Machine-learning estimates, not calculations

## diamond, Li_C-Sn_C complex
ML-estimated HSE06 results
binding energy (positive if they attract) (Fermi level at the conduction band's bottom): 1.44 eV

## zinc-blende GaAs, Fe_i interstitial beside a Mo_Ga substitution
ML-estimated HSE06 results
energy released by the reaction Mo_Ga(0) + Fe_i(0) → Mo_Ga–Fe_i(0): 0.47 eV

## In0.5Ga0.5As, with In and Ga in alternate (001) planes (the real alloy is mostly random), K_In-Ni_i complex
estimated HSE06 results
neutral-state association energy: 1.05 eV

## β-Si3N4, Ca substituting for Si and Sn on the Si sublattice on neighbouring sites
ML-estimated HSE06 results
binding energy evaluated at the valence band's top: 0.29 eV

## HfO2 [Pca21], Mo_Hf-Si_Hf pair
ML-estimated HSE06 results
binding energy at E_F = the conduction band's bottom: -0.97 eV

## rutile SnO2 [P42/mnm], Zn substituting for Sn next to substitutional Zr on the Sn sublattice
estimated HSE06 results
complex binding energy for total charge +1: 0.45 eV

## wurtzite GaN [P63mc], oxygen atom occupying a nitrogen site next to a copper interstitial
surrogate HSE06 results
binding energy (positive if they attract) (between neutral defects): 1.18 eV

## hexagonal La2O3, Br_O-Ge_La complex
ML-HSE06 results
binding energy of the neutral pair: 3.15 eV

## α-Al2O3, Hf_Al substitutional defect paired with Se occupying one O site at nearest-neighbour distance
ML-HSE06 results
binding energy of the complex formed via Hf_Al(+1) + Se_O(+2) → Hf_Al–Se_O(+3): -0.58 eV

## silicon, Sb on Si's site next to interstitial Fe
ML-HSE06 results
binding energy (positive if they attract) (Sb_Si(+1) + Fe_i(0) → Sb_Si–Fe_i(+1)): 0 eV

## rhombohedral perovskite LaAlO3, nearest-neighbor pair of tungsten at an aluminum site and iron at an aluminum site
ML-HSE06 results
complex binding energy for total charge +1: 0.39 eV

## cubic CaF2 [No. 225], fluorine-site carbon paired with interstitial vanadium
ML-predicted hybrid DFT (HSE06) results
binding energy (positive if they attract) (C_F(-1) + vanadium_i(+1) → C_F–vanadium_i(0)): 3.2 eV